Estimated by a model fitted to DFT

estimated DFT-HSE06 run on wurtzite GaN, complex of Zn substituting for Ga and Te substituting for N (remark: shallow levels aren't counted) finished: trap level E_t − E_v (2+/+) = 0.32 eV
ML-DFT-HSE06 run on wurtzite AlN (space group P63mc), As on N's site next to Y on Al's site (remark: shallow levels aren't counted) finished: trap level E_t − E_v (4+/3+) = 0.26 eV
ML-predicted DFT-HSE06 run on ordered Hf0.5Zr0.5O2 (space group Pc), complex of Fe substituting for Zr and Ca substituting for Hf, atomically ordered alloy (remark: shallow levels aren't counted) finished: trap level E_t − E_v (0/-) = 1.07 eV
ML-estimated DFT-HSE06 run on zincite (ZnO), complex of Sn substituting for Zn and Ge substituting for Zn (remark: shallow levels aren't counted) finished: trap level E_t − E_v (4+/2+) = 1.4 eV